# Approximate values from a learned model for materials that may not exist

K<sub>2</sub>CaI<sub>4</sub> in #55, at 300 kelvin by ML-r2SCAN+rVV10 -> isotope-pure lattice thermal conductivity (LTC) 0.56 W/(m K)